Crystal	Method	Remark	Result
R-3m KLaO2(0001) on P42/ncm AuBr(001), fit 2	ML-r2SCAN+rVV10 with HSE06 band edges	-	conduction-band offset (KLaO2 minus AuBr) 3.8 eV
BeO (10-10)/GaAs (111)B heterojunction	ML-r2SCAN+rVV10 with HSE06 band edges	-	conduction-band offset (BeO minus GaAs) 4.2 eV
BaCu2Se2 (001)/SrO (100) heterojunction	ML-r2SCAN+rVV10 with HSE06 band edges	-	conduction-band offset (BaCu2Se2 minus SrO) -1.4 eV
ScVO4 (101)/CuAlS2 (110) heterojunction	ML-r2SCAN+rVV10 with HSE06 band edges	-	conduction-band offset (ScVO4 minus CuAlS2) -1.8 eV
Pnna GeAsSe(001) on P-62m CaP(10-10)	ML-r2SCAN+rVV10 with HSE06 band edges	-	conduction-band offset (GeAsSe minus CaP) 0.0 eV
P63mc BeO(0001)A on F-43m GaAs(110)	ML-r2SCAN+rVV10 with HSE06 band edges	-	conduction-band offset (BeO minus GaAs) 4.5 eV
P42/mnm TiO2(100) on Fm-3m SrS(100)	ML-r2SCAN+rVV10 with HSE06 band edges	-	conduction-band offset (TiO2 minus SrS) -2.3 eV
BeF2 (10-11)/hexagonal MoTe2 (0001) heterojunction	ML-r2SCAN+rVV10 with HSE06 band edges	-	conduction-band offset (BeF2 minus MoTe2) 2.8 eV
TeO2 (110)/BaSiO3 (001) heterojunction	ML-r2SCAN+rVV10 with HSE06 band edges	-	conduction-band offset (TeO2 minus BaSiO3) -1.4 eV
LaOCl (001)/SrCl2 (111) heterojunction	ML-r2SCAN+rVV10 with HSE06 band edges	-	conduction-band offset (LaOCl minus SrCl2) -1.0 eV
hexagonal BN (0001)/SrSi6N8 (100) heterojunction	ML-r2SCAN+rVV10 with HSE06 band edges	-	conduction-band offset (BN minus SrSi6N8) 1.6 eV
NdScO3 (100)/AlAs (110) heterojunction	ML-r2SCAN+rVV10 with HSE06 band edges	4f levels left out	conduction-band offset (NdScO3 minus AlAs) 1.1 eV
CaTa4O11 (10-12)/monoclinic HfO2 (111) heterojunction	ML-r2SCAN+rVV10 with HSE06 band edges	-	conduction-band offset (CaTa4O11 minus HfO2) -0.9 eV
La2O2Te (101)/Tl2O (0001) heterojunction	ML-r2SCAN+rVV10 with HSE06 band edges	-	conduction-band offset (La2O2Te minus Tl2O) 2.6 eV
P63/mmc InGaO3(11-20) on P4/nmm LaCuOSe(102)	ML-r2SCAN+rVV10 with HSE06 band edges	-	conduction-band offset (InGaO3 minus LaCuOSe) -1.9 eV
SrY2O4 (100)/Ge (110) heterojunction	ML-r2SCAN+rVV10 with HSE06 band edges	-	conduction-band offset (SrY2O4 minus Ge) 2.0 eV
CaSe (100)/cubic La2O3 (110) heterojunction	ML-r2SCAN+rVV10 with HSE06 band edges	-	conduction-band offset (CaSe minus La2O3) -0.2 eV
trigonal Si3N4 (10-10)/PbS (110) heterojunction	ML-r2SCAN+rVV10 with HSE06 band edges	-	conduction-band offset (Si3N4 minus PbS) 4.2 eV
Pnma Li3PO4(100) on Cmce Ba2PdF6(111), fit 2	ML-r2SCAN+rVV10 with HSE06 band edges	-	conduction-band offset (Li3PO4 minus Ba2PdF6) 3.2 eV
cubic CsPbBr3 (110)/MoO3 (100) heterojunction	ML-r2SCAN+rVV10 with HSE06 band edges	-	conduction-band offset (CsPbBr3 minus MoO3) 1.4 eV
CaTiO3 (100)/SrSe (100) heterojunction	ML-r2SCAN+rVV10 with HSE06 band edges	-	conduction-band offset (CaTiO3 minus SrSe) -1.5 eV
ZnAs (100)/ZnSnAs2 (110) heterojunction	ML-r2SCAN+rVV10 with HSE06 band edges	-	conduction-band offset (ZnAs minus ZnSnAs2) 0.5 eV
Pnnm OsP2(010) on R-3m GeSb2Te4(0001)	ML-r2SCAN+rVV10 with HSE06 band edges	-	conduction-band offset (OsP2 minus GeSb2Te4) 0.1 eV
Pnma PbCl2(001) on I-42d CuInSe2(101)	ML-r2SCAN+rVV10 with HSE06 band edges	-	conduction-band offset (PbCl2 minus CuInSe2) 1.2 eV
P-3m1 Ho2O2Se(0001) on F-43m ZnS(100), fit 2	ML-r2SCAN+rVV10 with HSE06 band edges	4f levels left out	conduction-band offset (Ho2O2Se minus ZnS) 0.5 eV
KInTe2 (211)/Ag2SO4 (011) heterojunction	ML-r2SCAN+rVV10 with HSE06 band edges	-	conduction-band offset (KInTe2 minus Ag2SO4) -0.4 eV
RbAu (110)/TmN (100) heterojunction	ML-r2SCAN+rVV10 with HSE06 band edges	4f levels left out	conduction-band offset (RbAu minus TmN) -0.5 eV
hexagonal MoTe2 (0001)/rhombohedral GeTe (11-20) heterojunction	ML-r2SCAN+rVV10 with HSE06 band edges	-	conduction-band offset (MoTe2 minus GeTe) 0.1 eV
InN (0001)A/AgInS2 (110) heterojunction	ML-r2SCAN+rVV10 with HSE06 band edges	-	conduction-band offset (InN minus AgInS2) -0.9 eV
LiF (100)/AlP (110) heterojunction, coincidence cell 2	ML-r2SCAN+rVV10 with HSE06 band edges	-	conduction-band offset (LiF minus AlP) 4.1 eV
RbMnF3 (100)/CaTe (100) heterojunction	ML-r2SCAN+rVV10 with HSE06 band edges	-	conduction-band offset (RbMnF3 minus CaTe) 0.5 eV
P-4m2 InGaAs2(100) [zincblende (110)] on I-42d CdGeAs2(100)	ML-r2SCAN+rVV10 with HSE06 band edges	-	conduction-band offset (InGaAs2 minus CdGeAs2) 0.0 eV